Predictions of a model fitted to DFT for real and hypothetical materials (not simulated directly):

When the rubidium oxide (111)/tin(IV) fluoride (001) heterojunction is calculated with ML-r2SCAN+rVV10 with HSE06 band edges, the band offset VBM(Rb₂O) − VBM(SnF₄) is 4.46 eV.